Estimates, from a fitted model

# ML-estimated fundamental gap [eV]
Sr₀.₁CrCu₀.₉O₂: 2.95
orthorhombic Mn₀.₈₆Zn₀.₁₄SnN₂ (space group Pna2₁): 1.55
Y₀.₉₅Dy₀.₀₅VO₃: 1.61
Rb₂Te₂Zn: 3.08
cubic Zn₃SmO₄ (space group Pm3̄n): 3.21
KLa0.02Ce0.98S2: 2.48
Cs₀.₀₅Na₀.₉₅SnP: 1.01
AgHg₁.₈Zn₀.₂InSe₄: 0.53
barium gadolinium tantalum oxide: 4.61
Fe₂B₀.₆Yb₁.₄O₅: 2.38
RbHfAg₀.₉Li₀.₁Te₃: 0.73
Sm₂Hf₀.₁₄Zr₁.₈₆O₇: 4.75
FeZn₂VO₆: 2.02
Rb₀.₄Cs₀.₆PbI₃: 1.96
La₄Al₀.₀₄Ga₁.₉₆O₉: 5.05
CuGa0.6In0.4S2: 1.95
SrFBiS1.92Se0.08: 0.99
BiCsBr₄: 2.83
Te₁₄.₆₇In₈S₀.₃₃: 0.96
NaEu5O8: 3.19
LiSiC₆: 2.17
Cu₃NbO₃.₁Se₀.₉: 2.19
CsYb₀.₂Y₀.₈GeSe₃: 1.52
Dy₂Cl₀.₁O₂.₉: 5.28
Co₂.₇₁Al₀.₂₉O₄: 1.63
Sn₀.₇Ge₀.₃ZrSe₃: 1.02
Cs2BaSi3S8: 4.03
orthorhombic InHoS₃ (space group Pnma): 1.91
MnGeSe₃: 1.72
CBr: 3.58
Cu₃Nb₄O₈: 0.98
K₀.₉₅Rb₀.₀₅CuGeSe₃: 1.58